# Values estimated by a neural network for possibly hypothetical materials

We ran ML-r²SCAN on orthorhombic InSnSc3 (space group Cmcm, no. 63) and found that its reflectance (633 nm) is 50.0 %.
When monoclinic W12GaVTa6 (space group P21/m, no. 11) is calculated with ML-r²SCAN, the reflectance (633 nm) is 58.0 %.
We ran ML-r²SCAN on Ir2In3 (space group P-3m1) and found that its reflectance (633 nm) is 51.7 %.
We ran ML-r²SCAN on RuNiRhAl (space group F-43m) and found that its reflectance (633 nm) is 60.2 %.